Neural-network predictions for known or invented materials (not simulated directly):

With ML-r2SCAN, we obtain for amorphous Ta72Pb28 oxide (remark: a learned potential made the glass) a static dielectric constant of 21.
With ML-r2SCAN, we obtain for IGZO glass (In:Ga:Zn = 48:36:16) (remark: a learned potential made the glass) a static dielectric constant of 14.
Calculations on GeNaON glass (24.8 at.% Ge, 24.8 at.% Na, 27.2 at.% O and 23.2 at.% N) with ML-r2SCAN (remark: a learned potential made the glass) yield a static dielectric constant of 9.
Calculations on hafnium aluminum silicon zirconium oxide glass (Al/(Hf+Al+Si+Zr) = 0.21, Si/(Hf+Al+Si+Zr) = 0.14, Zr/(Hf+Al+Si+Zr) = 0.13) with ML-r2SCAN (remark: a learned potential made the glass) yield a static dielectric constant of 15.
With ML-r2SCAN, we obtain for germanium magnesium titanium tantalum oxide glass (Mg/(Ge+Mg+Ti+Ta) = 0.28, Ti/(Ge+Mg+Ti+Ta) = 0.26, Ta/(Ge+Mg+Ti+Ta) = 0.15) (remark: a learned potential made the glass) a static dielectric constant of 14.
With ML-r2SCAN, we obtain for amorphous Ge33Sb24Se19Te24 (remark: a learned potential made the glass) a static dielectric constant of 32.
Calculations on B0.612N0.387:H glass (20 at.% H, mass density 2.031 g cm⁻³) with ML-r2SCAN (remark: a learned potential made the glass) yield a static dielectric constant of 6.4.
Calculations on amorphous Ir65W24Ga11 oxide with ML-r2SCAN (remark: a learned potential made the glass) yield a static dielectric constant of 12.
Calculations on silicon lutetium oxide glass (Si0.8Lu0.2O1.9) with ML-r2SCAN (remark: a learned potential made the glass) yield a static dielectric constant of 5.5.
With ML-r2SCAN, we obtain for amorphous Al66Ti30P4 oxide (remark: a learned potential made the glass) a static dielectric constant of 13.
With ML-r2SCAN, we obtain for GaBON glass (28.6 at.% Ga, 14.1 at.% B, 43.5 at.% O and 13.7 at.% N) (remark: a learned potential made the glass) a static dielectric constant of 10.
With ML-r2SCAN, we obtain for aluminum calcium silicon oxide glass (Ca/(Al+Ca+Si) = 0.28, Si/(Al+Ca+Si) = 0.13) (remark: a learned potential made the glass) a static dielectric constant of 9.